Learned estimates of DFT results (not calculations).

ML-r²SCAN run on Y2Ir5MnSi2 in P4/mbm finished: mean imaginary dielectric constant ε₂ due to interband transitions at wavelengths of 800 to 2500 nm = 31
ML-r²SCAN run on SnCuRb₂O₄ in Cmc2₁, calculated at 300 K finished: phonon thermal conductivity for a grain size of 100 nm = 1.4 W/m·K
ML-r²SCAN run on RhYGe₂ in R3̄m finished: Young's modulus = 110 GPa
ML-r²SCAN run on EuMgPt2Al in I-4m2 finished: Im ε_inter at ħω = 0.75 eV = 55